a-Ta2O5-TiO2-Lu2O3 (molar ratio 42.2:51.9:5.9) by ML-r2SCAN+rVV10 (remark: a learned potential made the glass) → Young's modulus 99 GPa
tetragonal CdMg4S5 [I-4m2], Ni substitutional on Mg (Ni_Mg), in the growth limit that most favours this defect by ML-r2SCAN with HSE06 band edges (remark: further charges may be stable) → formation energy with Fermi level in mid gap 0.63 eV